Rough figures, taken from calculations and perturbed at random.

Based on approximate HSE06, the association energy for neutral defects (positive = bound) for the (V$_{\mathrm{Al}}$–C$_{\mathrm{As}}$) defect complex in aluminum arsenide (AlAs) (remark: C_As–v_Al(0) can rearrange into a lower defect; C_As–v_Al can rearrange into a lower defect; v_Al can rearrange into a lower defect) is estimated at about 0.17 eV.
The value we adopt for the approximate HSE06 association energy for neutral defects (positive = bound) of F on O's site next to Hf on In's site in bixbyite In2O3 (Ia-3) is -0.68 eV.
In the case of the (F$_{\mathrm{N}}$–B$_{\mathrm{Ga}}$) defect complex in gallium(III) nitride (GaN), the association energy for neutral defects (positive = bound) from approximate HSE06 is about 1.1 eV.
In the case of C on P's site next to Cd on In's site in zinc-blende InP (F-43m) (remark: C_P–Cd_In can rearrange into a lower defect), the association energy for neutral defects (positive = bound) from approximate HSE06 is -0.2 eV.
The approximate HSE06 value of the association energy for neutral defects (positive = bound) for the (Li$_{\mathrm{i}}$–Ga$_{\mathrm{As}}$) defect complex in gallium(III) arsenide (GaAs) is 1.6 eV.
Method: approximate HSE06; property: association energy for neutral defects (positive = bound); structure: Sc on Hf's site next to Sr on Hf's site in monoclinic HfO2 (P21/c) (remark: the host may rearrange around Sc_Hf–Sr_Hf(0); the host may rearrange around Sr_Hf(0)); value: 0.3 eV.
Question: For the (Ti$_{\mathrm{Mg}}$–Sc$_{\mathrm{Mg}}$) defect complex in magnesia (MgO), what is the association energy for neutral defects (positive = bound) in approximate HSE06? Answer: about 0.6 eV.
We report the approximate HSE06 association energy for neutral defects (positive = bound) for the (Sb$_{\mathrm{Si}}$–S$_{\mathrm{Si}}$) defect complex in silicon (Si) as about 1.16 eV.
Here the association energy for neutral defects (positive = bound) for Na on Ca's site next to O on F's site in CaF2 (Fm-3m) (remark: the host may rearrange around Na_Ca–O_F(0)) is given by approximate HSE06 as about 1.65 eV.
With exchange and correlation described by approximate HSE06, the association energy for neutral defects (positive = bound) for the (Ti$_{\mathrm{Ga}}$–In$_{\mathrm{Ga}}$) defect complex in monoclinic gallium(III) oxide is about 0.06 eV.
If approximate HSE06 is used for the (F$_{\mathrm{i}}$–Mg$_{\mathrm{Ga}}$) defect complex in gallium(III) nitride (GaN) (remark: Mg_Ga–F_i can rearrange into a lower defect; F_i can rearrange into a lower defect), the resulting association energy for neutral defects (positive = bound) is 1.56 eV.
